Estimates for ideal, clean interfaces

Ba3TiS5(001) [I4/mcm] with a VRh3(100) [Pm-3m] overlayer by ML-estimated r2SCAN+rVV10 (remark: this method failed a lab check: work of separation) → interface separation energy 1.51 J/m2
Ba2PCl(0001) [R-3m] with a ZrPtGe(001) [Pnma] overlayer by ML-estimated r2SCAN+rVV10 (remark: this method failed a lab check: work of separation) → interface separation energy 0.82 J/m2
SrZrN2(10-14) [R-3m] with a Ca2Nb2O7(110) [Fd-3m] overlayer by ML-estimated r2SCAN+rVV10 → interface separation energy 1.33 J/m2
V3S(110) [I-42m] with a Ni3C(10-14) [R-3c] overlayer by ML-estimated r2SCAN+rVV10 → interface separation energy 3.76 J/m2